Tl2Ba2GeSe5 (0 0 1) (P2_1, No. 4), from the bulk band edges by ML-HSE06 → ionization potential (IP) 4.7 eV
W(110) in contact with GaN(11−20) by ML-r2SCAN+rVV10 with HSE06 band edges → Schottky barrier to the conduction band 1.0 eV